Within ML-r2SCAN, the (100) surface plane of MgS2 (#205) is found to have a surface energy γ of 0.47 J m-2.
Ru(0001) on an orthorhombic perovskite-type YAlO3(001) substrate was studied in ML-r²SCAN+rVV10 (remark: this method failed a lab check), where its ideal work of separation (W_sep) equals 1.72 J m-2.
Within ML-r²SCAN+rVV10 with HSE06 band edges, Li on Zn's site in La2ZnNiS5 (Pban) (remark: further charges may be stable) is found to have a transition level ε(0/-) measured from the VBM of 0.13 eV.
Within ML-r2SCAN, SrRh4Sb2 (#136) is found to have an αV/3 at 300 K of 10.8 ppm/K.
GeGa2Se4 (2L) was studied in ML-r²SCAN+rVV10 (remark: this method failed a lab check), where its interfacial work of separation equals 0.290 J m-2.
Within ML-r2SCAN, Mn6Cr2Cu3Si (C2/m) is found to have a shear modulus of elasticity of 60 GPa.
Within ML-r2SCAN, a neutral Ba-site vacancy (VBa) in BaCa2Ga5Ni2Au4 (#123) (Ba-rich conditions) is found to have a ΔEf of 3.33 eV.
Within ML-r2SCAN, TlZn11Fe3CO18 (#143) is found to have a mh of 5.3 m_0.
Within ML-r²SCAN with HSE06's shift, amorphous Zr27.7Sc10.8O41.9N19.7 (remark: a learned potential made the glass; this method failed a lab check) is found to have a predicted Tauc band gap of 3.36 eV.
Within ML-r²SCAN with HSE06 band edges, Zr2Si on SiGe(110) (remark: this method failed a lab check) is found to have an electron barrier height of 0.56 eV.
Ir-Pd glass (9 at.% Pd, balance Ir) was studied in ML-r2SCAN (remark: a learned potential made the glass), where its density ρ equals 14.90 g cm⁻³.
Y2CoIr (#225) was studied in ML-r2SCAN, where its compression modulus equals 105 GPa.